Wherever a method is named below, the value is a machine-learned estimate of what it would give, not a calculation or measurement. Some random noise has been added.

In this work, the relaxed work of separation (cost per unit area of detaching the film, with the impurity on the more favourable face) for the Ag(111)/Ta2O5(100) (B-type pentoxide structure) interface with 7.5e14 atoms/cm² of O (remark: this method failed a lab check: a work of adhesion's change between two substrates) at the ML-predicted r2SCAN+rVV10 level is 0.7 J/m2.
With ML-predicted HSE06, the binding energy (energy released when two neutral defects form a neutral pair) for Sr at a site normally held by Si next to the H interstitial in silicon is 2.18 eV.
The ML-predicted HSE06 value of the overall cluster binding energy (all species neutral, positive when more stable than the fully separated parts) for a dopant-vacancy complex of composition AlTe2V in silicon is 7.03 eV.
For the minimum segregation energy (interface minus semiconductor interior, at the most favourable site) of Hf2Pd on Si(001) with Te substituting for Si at the interface (remark: an idealized interface), ML-predicted r2SCAN yields -1.9 eV.
Within ML-predicted r2SCAN, the energy of segregation (dopant at the optimal interface site minus dopant in the semiconductor) for an interstitial Zr atom at the interface of LaGe (relaxed from COD 7222537) on Si(110) (remark: an idealized interface) comes to -2.3 eV.
For the Cu_i defect located at the Si(111)/Sn boundary (remark: an idealized interface), the interface segregation energy (referenced to the dopant inside the semiconductor, negative if the best interface site attracts it) at the ML-predicted r2SCAN level of theory is -1.1 eV.
For the separation energy per unit area (after relaxation, impurity kept on the side that minimizes the energy) for the Cu(001)/B-ended aluminium diboride-type TiB2(0001) boundary decorated with N at a dose of 1.4e15 cm^-2 (remark: this method has passed no lab check, and failed one on pairs that react), the ML-predicted r2SCAN+rVV10 value is 1.8 J/m².
ML-predicted r2SCAN predicts the segregation energy (best interface site versus semiconductor bulk, negative values favour pile-up) for an interface between Cr3Ge and Ge(111) containing an extra Nb atom between lattice sites (remark: an idealized interface) to be about -3.1 eV.
The ML-predicted r2SCAN segregation energy (best interface site versus semiconductor bulk, negative values favour pile-up) for substitutional C located at the Si(001)/amorphous Ga2O3 boundary (remark: an idealized interface; a learned potential made the glass) is -1.5 eV.
The predicted segregation energy (final minus initial energy as the dopant leaves the semiconductor interior for the best interface site) for the Ag_i defect placed at the TaRu-on-Si(111) interface (remark: an idealized interface), using ML-predicted r2SCAN, is -2.17 eV.
As for a substitutional Mg atom in the interfacial region of amorphous HfO1.22N0.52/SiGe(001) (remark: an idealized interface; a learned potential made the glass), the interface segregation energy (referenced to the dopant inside the semiconductor, negative if the best interface site attracts it) with ML-predicted r2SCAN comes out at -1.6 eV.
As for a single B atom replacing Ge at the CaGe (CrB type)/Ge(110) interface (remark: an idealized interface), the segregation energy (energy change on moving the dopant from inside the semiconductor to its most stable interface site) with ML-predicted r2SCAN comes out at 0.04 eV.
We report the ML-predicted r2SCAN+rVV10 relaxed interfacial work of separation for Ag(111)/orthorhombic perovskite-type LaInO3(010) with F impurities at 1.1e15 cm⁻² between film and substrate (remark: this method failed a lab check: a work of adhesion's change between two substrates) as 2.0 J/m².
ML-predicted HSE06 puts the neutral binding energy (referenced to the two isolated neutral defects, positive if pairing is favoured) for Cr occupying one La site directly beside a single Sc interstitial in La2O3 (P-3m1) at 2.5 eV.
The ML-predicted r2SCAN+rVV10 number for the relaxed separation work (lower of the values for leaving the impurity on the film or on the substrate) of the Au(001)/HfO2(-111) (baddeleyite structure) interface after the addition of an amount of Mn equivalent to 0.50 ML (remark: this method failed a lab check: a work of adhesion's change between two substrates) is 1.5 J/m².
For a pair of adjacent defects in wurtzite AlN comprising substitutional Nb on the Al site and one Sc atom in an interstitial position, ML-predicted HSE06 gives the defect-pair binding energy (all species neutral, positive for attraction) as -0.15 eV.
Checked the ML-predicted r2SCAN+rVV10 interfacial work of separation (both surfaces relaxed, impurity retained by the one that binds it more strongly) for an overlayer of Rh(001) on HfO2(001) (tetragonal zirconia structure) with Mn at a coverage of 1/3 ML at the buried interface (remark: this method failed a lab check: a work of adhesion's change between two substrates) and got 1.96 J/m².
